ML-r2SCAN meta-GGA predicts that CaAu₃Ga₃ (space group Fmmm) has a formation energy of -0.44 eV per atom.